| compound | symmetry | system | theory | result |
|---|---|---|---|---|
| KNa2AuO2 | Pnnm | at T = 300 K | ML-r²SCAN | lattice contribution to thermal conductivity in the isotopically pure limit 2.04 W m-1 K-1 |
| AlRhZrO5 | Cc | at T = 300 K | ML-r²SCAN | lattice contribution to thermal conductivity in the isotopically pure limit 10.9 W m-1 K-1 |
| Mn2SiSe4 | Pnma | at 300 K | ML-r2SCAN+rVV10 | lattice contribution to thermal conductivity in the isotopically pure limit 1.84 W m-1 K-1 |
| Be6AlZn3HSe10 | P42/mmc | temperature: 300 | ML-r²SCAN | isotopically pure average lattice thermal conductivity at room temperature (r2SCAN, BTE) 18.9 W m-1 K-1 |
| NaCuCl3 | P21/c | at T = 300 K | ML-r2SCAN+rVV10 | lattice contribution to thermal conductivity in the isotopically pure limit 0.81 W m-1 K-1 |
| Ag2BeGeTe4 | I-4 | temperature: 300 | ML-r²SCAN | isotopically pure average lattice thermal conductivity at room temperature (r2SCAN, BTE) 1.67 W m-1 K-1 |
| Mg2CdO3 | Cc | at T = 300 K | ML-r²SCAN | lattice contribution to thermal conductivity in the isotopically pure limit 16.1 W m-1 K-1 |
| HP2O3 | P1 | temperature: 300 | ML-r²SCAN | isotopically pure average lattice thermal conductivity at room temperature (r2SCAN, BTE) 2.23 W m-1 K-1 |